ML-r²SCAN+U gives Ni3CdMnAsO6 (space group C2, No. 5) a bulk modulus K of 165 GPa.

ML-HSE06 hybrid DFT gives Zn4Ga4Sn5 (space group I4/m, No. 87) an estimated E_gap of 0.0 eV.